{"compound": "Na2OsF7", "space_group": "P21/c", "method": "ML-r²SCAN", "estimated VBM–CBM gap [eV]": 2.01}